formula & symmetry & case & method & remark & result \\
\hline
amorphous Si87Al7Sr6 oxide & - & - & ML-r2SCAN+rVV10 & a learned potential made the glass & Young's modulus (Y) 68 GPa \\
cubic BaO (100) on a hexagonal AlN (11$\bar{2}$0) substrate & - & - & ML-r2SCAN+rVV10 & this method failed a lab check & work of separation per unit area 1.99 J m-2 \\
Ta$_{4}$Ir$_{5}$Ga & No. 10 & - & ML-r²SCAN & - & r2SCAN plasma frequency 5.40 eV \\
InBO$_{3}$ (indium orthoborate) & No. 182 & (10$\bar{1}$2) face & ML-r²SCAN & - & surface energy per unit area 1.14 J m-2 \\